# ML estimates for known or invented materials

crystal; symmetry; case; method; remark; result
NbHTe2; R3m, No. 160; -; ML-r2SCAN shifted to the HSE06 gap + SOC; -; refractive index perpendicular to the c axis at 589 nm 4.95
BaSc2Ga6; Immm, No. 71; -; ML-DFT (r2SCAN); -; shear sound velocity 2.78 km s⁻¹
NaGa3Te5; R32, No. 155; -; ML-DFT (r2SCAN); -; vibrational Helmholtz free energy at 200 K -14.9 meV/atom
Ti(SeO3)2; P21/c; Al on Ti's site, in the growth that favours it most; ML-r2SCAN with HSE06 band edges; further charges may be stable; charge-state +1 formation energy (EF at the VB maximum) 0.91 eV
FrIBr2; R-3m; at 300 K; ML-r2SCAN+rVV10; -; v_median of heat-carrying phonons 1.29 km s⁻¹
Zr6OC2; Pnnm; -; ML-DFT (r2SCAN); -; ħω of the lowest plasmon 17.0 eV
Zr5FePt2; Pbam, No. 55; -; ML-DFT (r2SCAN); -; mass density 9.6 g/cm^3
KAlHf2O6; R3; at 300 K; ML-r2SCAN+U; -; lattice thermal conductivity including grain-boundary scattering (100 nm grains) 3.97 W/(m·K)